Cu$_{2}$Y$_{8}$Zn$_{15}$Zr$_{3}$ (space group P3m1, trigonal), (0001) face
functional: ML-r2SCAN
vacuum work function: 3.19 eV

Al$_{2}$GaInO$_{6}$ (space group C2/c, monoclinic), (110) face, from the bulk band edges
functional: ML-HSE06
ionization energy: 8.08 eV

a-Hf$_{2}$Ta$_{2}$O$_{9}$ gate dielectric on gallium arsenide
functional: ML-r²SCAN with hybrid band edges
remark: a learned potential made the glass; this method failed a lab check
conduction-band offset ΔE$_{c}$ (barrier for electrons): 1.54 eV

As$_{10}$Ba$_{6}$Mg$_{5}$Sr$_{4}$ (space group Ibam, orthorhombic), (130) face
functional: ML-r2SCAN
surface energy γ: 0.63 J m⁻²